Learned estimates of DFT results for known or invented materials (not first-principles results):

* monoclinic Dy₂S₃ (dysprosium sulfide) (P2₁/m, no. 11): ML-r²SCAN+rVV10 (remark: 4f levels left out) predicted band-gap energy 1.48 eV